Predictions of a model fitted to DFT for materials that may not exist (not first-principles results)

According to ML-r²SCAN+rVV10 with HSE06 band edges, O on As's site in K3BAs2 in C2/c (remark: further charges may be stable) has a (0/−) level's depth below the conduction band minimum of 0.06 eV.

According to ML-r²SCAN with HSE06 band edges, samarium replacing aluminum in Ag2Al2SeS3 in No. 5 (remark: further charges may be stable; 4f levels left out) has a (0/−) level's depth below the conduction band minimum of 0.01 eV.

At the ML-HSE level, lithium replacing zinc in cation-ordered wurtzite Zn3WN4 (remark: further charges may be stable) shows a (0/−) level's depth below the conduction band minimum of 3.65 eV.

According to ML-HSE, an oxygen monovacancy in Tl3ScO6 in No. 206 (remark: further charges may be stable) has a (0/−) level's depth below the conduction band minimum of 0.01 eV.

According to ML-DD-RSH-CAM, nitrogen replacing oxygen in Ba3ZrSi2O9 in No. 14 (remark: further charges may be stable) has a (0/−) level's depth below the conduction band minimum of 4.49 eV.

At the ML-HSE level, phosphorus replacing arsenic in BAs in No. 216 (remark: further charges may be stable) shows a (0/−) level's depth below the conduction band minimum of 0.01 eV.

According to ML-HSE, iridium replacing molybdenum in V2BiSbMo2O14 in No. 2 (remark: further charges may be stable) has a (0/−) level's depth below the conduction band minimum of 1.66 eV.

At the ML-DD-RSH-CAM level, chlorine replacing oxygen in double perovskite La2MgGeO6 (remark: further charges may be stable) shows a (0/−) level's depth below the conduction band minimum of 1.14 eV.